Compound  Space group  Method  Result
Cs5Ge2TeS6  P-1  ML-r2SCAN, without spin-orbit coupling, averaged at 300 K, over all directions  avg. mh* 8.0 m_0
Bi1 La1 S3  P21/m  ML-r2SCAN+rVV10  hole effective mass 0.92 m_0
Cr1 F8 In2 Sr1  P-1  ML-r2SCAN+U  hole effective mass 11.9 m_0
CsCu2NbTe4  C2  ML-r2SCAN+rVV10  hole effective mass 0.78 m_0
Br1 F1 K2 O1 Rb2  P213  ML-r2SCAN+rVV10  hole effective mass 3.7 m_0
Be2 P3 Sb1 Sn2  Cmce  ML-r2SCAN+rVV10  hole effective mass 0.295 m_0
C2H3Cl3GaAs  Pnma  ML-r2SCAN+rVV10  hole effective mass 5.6 m_0
Dy4 In6 O19 Ti2  Cm  ML-r²SCAN  hole effective mass 4.6 m_0